Calculated results with some random noise added

formula  symmetry  case  method  remark  result
ordered Hf$_{0.5}$Zr$_{0.5}$O$_2$  #7  $\mathrm{C_{O}}$-$\mathrm{La_{Zr}}$ complex, atomically ordered alloy  approximate hybrid DFT (HSE06)  the host may rearrange around C_O–La_Zr(+3)  trap depth E$_c$ − E$_t$ (3+/1+) 2.7 eV
4H-SiC  -  interstitial P diffusion, triply positive  approximate hybrid DFT (HSE06)  -  ΔE$_m$ for migration in the (0 0 1) plane 1.72 eV
β-Si$_3$N$_4$  -  $\mathrm{Ge_{Si}}$-$\mathrm{Mg_{Si}}$ complex  approximate hybrid DFT (HSE06)  Ge_Si–Mg_Si(-2) is lower with its parts further apart  trap level E$_t$ − E$_v$ (1-/2-) 1.5 eV
cubic BN  -  $\mathrm{Mg_{B}}$-$\mathrm{V_{B}}$ complex  approximate hybrid DFT (HSE06)  Mg_B–v_B(+1) can rearrange into a lower defect; the host may rearrange around Mg_B–v_B(+1); Mg_B–v_B can rearrange into a lower defect  binding energy E$_b$ (energy cost of separating the pair) for $\mathrm{Mg_{B}}^{0}$ + $\mathrm{V_{B}}^{1+}$ -> ($\mathrm{Mg_{B}}$-$\mathrm{V_{B}}$)$^{1+}$ 1.38 eV
tetragonal ZrO$_2$  -  interstitial H diffusion, singly negative  approximate DFT (r2SCAN)  -  migration barrier for 3D diffusion 0.92 eV
α-Al$_2$O$_3$  #167  $\mathrm{Si_{Al}}$-$\mathrm{O_{i}}$ complex  approximate hybrid DFT (HSE06)  -  binding energy E$_b$ (energy cost of separating the pair) for $\mathrm{Si_{Al}}^{1+}$ + $\mathrm{O_{i}}^{2-}$ -> ($\mathrm{Si_{Al}}$-$\mathrm{O_{i}}$)$^{1-}$ 1.17 eV
cubic ZnSe  -  $\mathrm{V_{Se}}$-$\mathrm{H_{i}}$ complex  approximate hybrid DFT (HSE06)  -  binding energy E$_b$ (energy cost of separating the pair) for Fermi level at the valence band maximum -0.53 eV
InGaZnO$_4$  #10  $\mathrm{Li_{Zn}}$-$\mathrm{V_{Ga}}$ complex, atomically ordered alloy  approximate hybrid DFT (HSE06)  the host may rearrange around Li_Zn–v_Ga(+1); Li_Zn–v_Ga(0) can rearrange into a lower defect; Li_Zn–v_Ga can rearrange into a lower defect  trap level E$_t$ − E$_v$ (1+/0) 0.62 eV
α-quartz GeO$_2$  -  interstitial In diffusion, triply positive  approximate DFT (r2SCAN)  -  migration barrier E$_m$ in the [0 0 1] direction 0.49 eV
ferroelectric orthorhombic HfO$_2$  -  $\mathrm{F_{O}}$-$\mathrm{V_{O}}$ complex  approximate hybrid DFT (HSE06)  -  binding energy E$_b$ (energy cost of separating the pair) for neutral defects 0.69 eV
β-Ga$_2$O$_3$  #12  $\mathrm{Cl_{O}}$-$\mathrm{Li_{Ga}}$ complex  approximate hybrid DFT (HSE06)  -  binding energy E$_b$ (energy cost of separating the pair) for neutral defects 4.25 eV
tetragonal SrTiO$_3$  #140  $\mathrm{F_{O}}$-$\mathrm{La_{Sr}}$ complex  approximate hybrid DFT (HSE06)  sensitive to the host's soft mode; the perfect host can distort, which the reference lacks  binding energy E$_b$ (energy cost of separating the pair) for neutral defects 0.18 eV
wurtzite BeO  #186  $\mathrm{F_{O}}$-$\mathrm{V_{Be}}$ complex  approximate hybrid DFT (HSE06)  -  binding energy E$_b$ (energy cost of separating the pair) for $\mathrm{F_{O}}^{1+}$ + $\mathrm{V_{Be}}^{0}$ -> ($\mathrm{F_{O}}$-$\mathrm{V_{Be}}$)$^{1+}$ 1.21 eV
hexagonal GaN  -  $\mathrm{Mg_{Ga}}$-$\mathrm{Mn_{Ga}}$ complex  approximate hybrid DFT (HSE06)  -  trap depth E$_c$ − E$_t$ (0/1-) 2.32 eV
diamond cubic Si  #227  $\mathrm{Al_{Si}}$-$\mathrm{P_{Si}}$ complex  approximate hybrid DFT (HSE06)  -  binding energy E$_b$ (energy cost of separating the pair) for Fermi level in the middle of the gap 0.99 eV
2H-MoS$_2$  -  $\mathrm{P_{S}}$-$\mathrm{V_{S}}$ complex  approximate hybrid DFT (HSE06)  P_S–v_S(-2) has its parts in two layers  binding energy E$_b$ (energy cost of separating the pair) for $\mathrm{P_{S}}^{1-}$ + $\mathrm{V_{S}}^{1-}$ -> ($\mathrm{P_{S}}$-$\mathrm{V_{S}}$)$^{2-}$ 0.03 eV
wurtzite ZnO  -  interstitial Br diffusion, singly negative  approximate DFT (r2SCAN)  -  migration barrier for 3D diffusion 0.6 eV
rhombohedral LaAlO3  R-3c  Si on Al's site next to a vacancy of La  approximate hybrid DFT (HSE06)  -  trap depth E$_c$ − E$_t$ (1-/2-) 4.38 eV
MgO  Fm-3m  Ga on Mg's site next to Ti on Mg's site  approximate hybrid DFT (HSE06)  -  trap level E$_t$ − E$_v$ (1+/1-) 5.13 eV
cubic Sc$_2$O$_3$  #206  $\mathrm{Si_{Sc}}$-$\mathrm{V_{Sc}}$ complex  approximate hybrid DFT (HSE06)  the host may rearrange around Si_Sc–v_Sc(+2); the host may rearrange around Si_Sc–v_Sc(+1)  trap level E$_t$ − E$_v$ (2+/1+) 0.87 eV
zincblende GaSb  #216  $\mathrm{Be_{Ga}}$-$\mathrm{V_{Ga}}$ complex  approximate hybrid DFT (HSE06)  -  binding energy E$_b$ (energy cost of separating the pair) for Fermi level in the middle of the gap -0.08 eV
zincblende GaP  -  $\mathrm{O_{P}}$-$\mathrm{V_{P}}$ complex  approximate hybrid DFT (HSE06)  O_P–v_P(-2) can rearrange into a lower defect; O_P–v_P can rearrange into a lower defect; v_P can rearrange into a lower defect  binding energy E$_b$ (energy cost of separating the pair) for $\mathrm{O_{P}}^{1-}$ + $\mathrm{V_{P}}^{1-}$ -> ($\mathrm{O_{P}}$-$\mathrm{V_{P}}$)$^{2-}$ 0.32 eV
zincblende GaAs  #216  $\mathrm{Be_{Ga}}$-$\mathrm{H_{i}}$ complex  approximate hybrid DFT (HSE06)  -  binding energy E$_b$ (energy cost of separating the pair) for Fermi level in the middle of the gap 0.81 eV
zincblende InP  -  $\mathrm{Be_{In}}$-$\mathrm{Mg_{In}}$ complex  approximate hybrid DFT (HSE06)  -  binding energy E$_b$ (energy cost of separating the pair) for $\mathrm{Be_{In}}^{1-}$ + $\mathrm{Mg_{In}}^{1-}$ + 2 h⁺ -> ($\mathrm{Be_{In}}$-$\mathrm{Mg_{In}}$)$^{0}$ 0.1 eV